# Approximate values from a learned model for materials that may not exist

At the ML-r2SCAN+U level, CaSbO4 (I41md, no. 109) shows an ωp,min of 0.47 eV.
According to ML-DFT-r2SCAN, Sr2Cu7Zn3 (P2/m, no. 10) has an ωp,min of 4.82 eV.